# Properties predicted by machine learning for possibly hypothetical materials

[ML-r2SCAN] SrZrWO6 in P-31c: static dielectric constant = 19.1
[ML-PBEsol+U] BiInO3 in R3c: static dielectric constant = 32.1
[ML-r2SCAN] Cu2MoO4 in R-3: static dielectric constant = 9.6
[ML-r2SCAN] SrHfN2 in R-3m: static dielectric constant = 109
[ML-r²SCAN+U and HSE06] Cu6HfO8 in Fm-3m: static dielectric constant = 9.5
[ML-r²SCAN+U+rVV10 and HSE06] SbOBr in Pmmn: static dielectric constant = 39.3
[ML-r²SCAN+U, with HSE06's ε∞] Y2GaWO6 in P21/c: static dielectric constant = 17.9
[ML-HSEsol] IrPo3O8 in Ia-3: static dielectric constant = 34.9
[ML-r2SCAN] Sn6AsS4BrF8 in Pbcm: static dielectric constant = 24.7
[ML-HSEsol] LiBeBS3 in Cc: static dielectric constant = 7.1
[ML-r²SCAN+U, with HSE06's ε∞] SrMgFeSe2O2 in P-1: static dielectric constant = 14.1
[ML-r2SCAN] TiSiC2O8 in Imm2: static dielectric constant = 7.2